At the ML-r²SCAN+U and HSE06 level, MnO₃Sc [P2₁/c] shows an ε_s of 23.8.
According to ML-r²SCAN, with HSE06's ε∞, Ca₃FeO₄ [Cm] has an ε_s of 12.1.
According to ML-r²SCANh, B₂BaO₆Ti [R3̄] has an ε_s of 17.2.
According to ML-r2SCAN, Bi₂HgO₈Sc₂Zn [P4₁22] has an ε_s of 24.2.